Estimated by a model fitted to DFT

| Crystal | Functional | Remark | Work of separation [J/m²] |
|---|---|---|---|
| Fm-3m K2O(111) on F-43m AlSb(111)B | estimated r²SCAN+rVV10 | - | 1.31 |
| VRh₃ (110) on top of Gd₂BiO₂ (001) | estimated r²SCAN+rVV10 | - | 3.23 |
| Ni₃P (100) on top of Nd (0001) | estimated r²SCAN+rVV10 | - | 3.3 |
| Re (0001) on top of NbP (001) | estimated r²SCAN+rVV10 | - | 4.78 |
| ZrMo₂ (100) on top of CoSi₂ (110) | estimated r²SCAN+rVV10 | - | 4.59 |
| PdS (110) on top of CeO₂ (110) | estimated r²SCAN+rVV10 | - | 0.79 |
| ε-GaSe (0001) on top of CaZnF₄ (112) | estimated r²SCAN+rVV10 | - | 0.33 |
| Cu (100) on top of InTaO₄ (010) | estimated r²SCAN+rVV10 | this method failed a lab check: work of separation | 1.41 |
| NiSi₂ (110) on top of W₂B (001) | estimated r²SCAN+rVV10 | - | 4.47 |
| BaGeF₆ (10-10) on top of BaF₂ (111) | estimated r²SCAN+rVV10 | - | 0.36 |
| Co₂B (101) on top of LuMg (100) | estimated r²SCAN+rVV10 | - | 3.71 |
| YPt₃ (100) on top of ZrRh₃ (100) | estimated r²SCAN+rVV10 | - | 5.75 |
| t-HfO₂ (101) on top of SrY₂O₄ (001) | estimated r²SCAN+rVV10 | - | 1.82 |
| AcOCl (001) on top of Sr₂TiO₄ (001) | estimated r²SCAN+rVV10 | - | 0.2 |
| HfTe₅ (021) on top of Ta₃AlC₂ (0001) | estimated r²SCAN+rVV10 | - | 2.33 |
| AlN (10-10) on top of ZnO₂H₂ (001) | estimated r²SCAN+rVV10 | - | 2.19 |
| Ir (100) on top of Ag₂O (110) | estimated r²SCAN+rVV10 | this method failed a lab check: work of separation | 2.98 |
| NdAlO₃ (0001) on top of LiO (0001) | estimated r²SCAN+rVV10 | - | 1.37 |
| PdAs₂ (100) on top of GaSb (110) | estimated r²SCAN+rVV10 | this method failed a lab check: work of separation | 0.99 |
| NiSb (10-10) on top of Ti₂GaN (0001) | estimated r²SCAN+rVV10 | - | 3.14 |
| Sn (110) on top of Co₂AlSi₂ (01-11) | estimated r²SCAN+rVV10 | - | 1.93 |
| BaPd (010) on top of CaO (100) | estimated r²SCAN+rVV10 | this method failed a lab check: work of separation | 0.4 |
| Ag (100) on top of SnO₂ (101) | estimated r²SCAN+rVV10 | this method failed a lab check: work of separation | 1.31 |
| TbZn (100) on top of CaO (100) | estimated r²SCAN+rVV10 | this method failed a lab check: work of separation | 1.73 |